Learned estimates of DFT results for known or invented materials (not calculations):

ML-DFT (r2SCAN) predicts that GdCuCa (P-62m, no. 189) has a DOS at E_F of 0.8 per eV per atom.